Properties predicted by machine learning for real and hypothetical materials (not first-principles results).

CaSn2O5 in Pbam | ML-r2SCAN, quasi-harmonic to first order | mean linear thermal expansion coefficient at 300 K from r2SCAN 9 ppm/°C